Surrogate-model predictions

According to estimated DFT-r2SCAN, S migration by the vacancy mechanism in SiC (P63mc) (4H, on C's site, paired with a vacancy of C, charge -2) has a migration barrier of 4 eV.
At the estimated DFT-r2SCAN level, nickel interstitial migration in tetragonal O2Zr (q = 0) shows a migration barrier of 1.24 eV.
According to surrogate DFT-HSE06, Be on Hf's site next to W on Hf's site in monoclinic HfO2 (P21/c) (remark: shallow levels aren't counted) has a transition level ε(-/2-) measured from the VBM of 4.08 eV.
At the estimated DFT-r2SCAN level, germanium interstitial migration in θ-Al2O3 (q = -2) shows a migration barrier of 1.02 eV.
According to estimated DFT-HSE06, zirconium-site silicon adjacent to copper at an interstitial site in HfO4Zr (Pc, monoclinic) (ordered arrangement of the alloy atoms) has a binding energy ((Si_Zr–Cu_i)[+] from Si_Zr[0] + Cu_i[+], positive = bound) of 0.96 eV.
According to ML-DFT-HSE06, silicon-site arsenic adjacent to silicon-site boron in alpha-quartz O2Si (P3221, trigonal) has a binding energy ((As_Si–B_Si)[0] from As_Si[+] + B_Si[-], positive = bound) of 1.44 eV.
At the estimated DFT-HSE06 level, Y migration by the interstitial mechanism in In2O3 (Ia-3) (bixbyite, charge +3) shows a migration barrier of 1.64 eV.
According to ML-DFT-r2SCAN, cobalt-vacancy-assisted migration of cobalt-site sodium in fluorite-type CoSi2 has a migration barrier of 2.95 eV.
At the estimated DFT-HSE06 level, zinc-site lutetium adjacent to zinc on the gallium site in GaInO4Zn (P2/m, monoclinic) (ordered arrangement of the alloy atoms) shows a binding energy ((Lu_Zn–Zn_Ga)[+] from Lu_Zn[+] + Zn_Ga[0], positive = bound) of 0.11 eV.
According to ML-DFT-r2SCAN, selenium interstitial migration in tetragonal O3SrTi (q = +2) has a migration barrier of 1.38 eV.
According to surrogate DFT-HSE06, a substitutional germanium impurity adjacent to oxygen at an interstitial site in C (Fd-3m, cubic) has a binding energy ((Ge_C–O_i)[+] from Ge_C[0] + O_i[0] + h⁺, positive = bound) of 0.27 eV.
At the ML-estimated DFT-r2SCAN level, arsenic interstitial migration in wurtzite AlN (q = +3) shows a migration barrier of 1.61 eV.
According to surrogate DFT-HSE06, silicon-site gold adjacent to hydrogen at an interstitial site in zinc-blende GeSi (ordered arrangement of the alloy atoms) has a binding energy ((Au_Si–H_i)[2-] from Au_Si[-] + H_i[-], positive = bound) of 0.53 eV.
At the ML-predicted DFT-HSE06 level, nitrogen-site fluorine adjacent to the gallium self-interstitial in wurtzite GaN (remark: shallow levels aren't counted) shows a transition level ε(0/-) measured from the VBM of 3.1 eV.
At the ML-predicted DFT-HSE06 level, gallium-site zirconium adjacent to chromium at an interstitial site in zinc-blende GaP (F-43m, cubic) shows a binding energy ((Zr_Ga–Cr_i)[2+] from Zr_Ga[+] + Cr_i[+], positive = bound) of -0.04 eV.
According to estimated DFT-HSE06, scandium-site silicon adjacent to scandium-site tantalum in cubic O3Sc2 (Ia-3, cubic) (remark: shallow levels aren't counted) has a transition level ε(0/-) measured from the VBM of 5.01 eV.